Estimates from a network trained on simulations for materials that may not exist (not first-principles results):

With ML-r2SCAN, we obtain for BaCu6In4 (P-6) an energy of the lowest plasmon mode of 11 eV.
Calculations on CeMnCa4 (F-43m) with ML-r2SCAN yield an energy of the lowest plasmon mode of 8 eV.
With ML-r2SCAN, we obtain for Ra3Ge2Sn3 (Cmcm) an energy of the lowest plasmon mode of 11 eV.
Calculations on Lu2PtSi3 (P6/mmm) with ML-r2SCAN yield an energy of the lowest plasmon mode of 17 eV.